I4/mmm CaO2(001) on R-3m RbLaSe2(10-14) was studied in ML-r2SCAN+rVV10 with HSE06 band edges, where its valence band offset ΔEv (positive if lower in the substrate) equals -1.60 eV. a cubic BaTe(100)/rhombohedral Y₆WO₁₂(112̄0) stack was studied in ML-r2SCAN+rVV10 with HSE06 band edges, where its valence band offset ΔEv (positive if lower in the substrate) equals 2.16 eV. Within ML-r2SCAN+rVV10 with HSE06 band edges, an orthorhombic ScAlN₂(010) [wurtzite (10-10)]/cubic SrS(100) stack is found to have a valence band offset ΔEv (positive if lower in the substrate) of 0.66 eV. Within ML-r2SCAN+rVV10 with HSE06 band edges, a cubic CdSe(110)/tetragonal ZnGeP₂(110) stack, lattice match 2 is found to have a valence band offset ΔEv (positive if lower in the substrate) of -0.68 eV. Fm-3m CaF2(110) on Cmce BaB2Se6(001) was studied in ML-r2SCAN+rVV10 with HSE06 band edges, where its valence band offset ΔEv (positive if lower in the substrate) equals -3.63 eV. Within ML-r2SCAN+rVV10 with HSE06 band edges, P63mc BeO(0001)B on Imma NiFe2O4(100) [spinel (110)] is found to have a valence band offset ΔEv (positive if lower in the substrate) of -1.92 eV. a hexagonal WS₂(0001)/thortveitite-type In₂Si₂O₇(010) stack was studied in ML-r2SCAN+rVV10 with HSE06 band edges, where its valence band offset ΔEv (positive if lower in the substrate) equals 1.78 eV. Within ML-r2SCAN+rVV10 with HSE06 band edges, a cubic BaSe(100)/hexagonal AlN(101̄0) stack is found to have a valence band offset ΔEv (positive if lower in the substrate) of 0.87 eV. a SiO₂(101) (P4₃2₁2)/cubic BP(100) stack was studied in ML-r2SCAN+rVV10 with HSE06 band edges, where its valence band offset ΔEv (positive if lower in the substrate) equals -3.75 eV. a cubic PbS(100)/monoclinic HfO₂(101̄) stack was studied in ML-r2SCAN+rVV10 with HSE06 band edges, where its valence band offset ΔEv (positive if lower in the substrate) equals 2.68 eV. Within ML-r2SCAN+rVV10 with HSE06 band edges, Fm-3m MgS(100) on I-42d AgAlS2(101) is found to have a valence band offset ΔEv (positive if lower in the substrate) of -0.51 eV. Within ML-r2SCAN+rVV10 with HSE06 band edges, a cubic GaSb(110)/monoclinic HfS₃(001) stack is found to have a valence band offset ΔEv (positive if lower in the substrate) of 1.77 eV. Within ML-r2SCAN+rVV10 with HSE06 band edges, Fm-3m MgO(100) on P42/mnm SnO2(100) is found to have a valence band offset ΔEv (positive if lower in the substrate) of 0.63 eV. a trigonal BeF₂(101̄1)/tetragonal SnO₂(101) stack was studied in ML-r2SCAN+rVV10 with HSE06 band edges, where its valence band offset ΔEv (positive if lower in the substrate) equals -2.92 eV. a monoclinic Y₂MoO₆(100)/orthorhombic LaInO₃(100) stack was studied in ML-r2SCAN+rVV10 with HSE06 band edges, where its valence band offset ΔEv (positive if lower in the substrate) equals 0.14 eV. an orthorhombic CaB₂O₄(101)/enargite Cu₃AsS₄(010) stack was studied in ML-r2SCAN+rVV10 with HSE06 band edges, where its valence band offset ΔEv (positive if lower in the substrate) equals -2.99 eV. Within ML-r2SCAN+rVV10 with HSE06 band edges, an orthorhombic Ba₅Sb₄(001)/trigonal Pr₂O₃(011̄1) stack, lattice match 2 (remark: 4f levels left out) is found to have a valence band offset ΔEv (positive if lower in the substrate) of 3.29 eV. Within ML-r2SCAN+rVV10 with HSE06 band edges, a hexagonal CuI(112̄0)/SiO₂(001) (I4̄2d) stack is found to have a valence band offset ΔEv (positive if lower in the substrate) of 3.89 eV. a hexagonal ZnS(0001)A [4H polytype]/orthorhombic antiperovskite Sr₃SiO(100) stack was studied in ML-r2SCAN+rVV10 with HSE06 band edges, where its valence band offset ΔEv (positive if lower in the substrate) equals -2.30 eV. Within ML-r2SCAN+rVV10 with HSE06 band edges, a fluorite CaF₂(110)/Zn₂Sn(110) (Fm3̄m) stack is found to have a valence band offset ΔEv (positive if lower in the substrate) of -5.67 eV. a rhombohedral LaCuO₂(011̄2)/rhombohedral TlBiS₂(0001) stack was studied in ML-r2SCAN+rVV10 with HSE06 band edges, where its valence band offset ΔEv (positive if lower in the substrate) equals -1.20 eV. Within ML-r2SCAN+rVV10 with HSE06 band edges, a tetragonal LuVO₄(110)/cubic LaAlO₃(110) stack is found to have a valence band offset ΔEv (positive if lower in the substrate) of -0.99 eV. a monoclinic SrNb₂O₆(010)/tetragonal MgH₂(100) stack was studied in ML-r2SCAN+rVV10 with HSE06 band edges, where its valence band offset ΔEv (positive if lower in the substrate) equals -1.38 eV. a tetragonal CdSnAs₂(110)/tetragonal SrTiN₂(001) stack was studied in ML-r2SCAN+rVV10 with HSE06 band edges, where its valence band offset ΔEv (positive if lower in the substrate) equals 0.27 eV. Within ML-r2SCAN+rVV10 with HSE06 band edges, Pnma SrGd2O4(001) on R-3m SnSb2Te4(0001) (remark: 4f levels left out) is found to have a valence band offset ΔEv (positive if lower in the substrate) of -1.78 eV. a trigonal BaZnO₂(0001)/cubic SrTe(100) stack was studied in ML-r2SCAN+rVV10 with HSE06 band edges, where its valence band offset ΔEv (positive if lower in the substrate) equals -1.60 eV. Within ML-r2SCAN+rVV10 with HSE06 band edges, a mullite-type Bi₂Al₄O₉(010)/TiO₂(101) (I4₁/amd) stack is found to have a valence band offset ΔEv (positive if lower in the substrate) of 0.90 eV. Within ML-r2SCAN+rVV10 with HSE06 band edges, a rhombohedral RbErO₂(101̄4)/cubic PbS(100) stack (remark: 4f levels left out) is found to have a valence band offset ΔEv (positive if lower in the substrate) of -1.93 eV. F-43m BeSe(100) on Fm-3m BaS(100), fit 2 was studied in ML-r2SCAN+rVV10 with HSE06 band edges, where its valence band offset ΔEv (positive if lower in the substrate) equals 0.96 eV. a tetragonal InGaP₂(112) [zincblende (110)]/rhombohedral RbNdSe₂(101̄1) stack was studied in ML-r2SCAN+rVV10 with HSE06 band edges (remark: 4f levels left out), where its valence band offset ΔEv (positive if lower in the substrate) equals 0.60 eV. Within ML-r2SCAN+rVV10 with HSE06 band edges, an orthorhombic CaH₂(001)/tetragonal CuInS₂(101) stack is found to have a valence band offset ΔEv (positive if lower in the substrate) of -1.17 eV. Within ML-r2SCAN+rVV10 with HSE06 band edges, Fdd2 Ba3P4(010) on Pnnm FeAs2(010) is found to have a valence band offset ΔEv (positive if lower in the substrate) of 0.44 eV.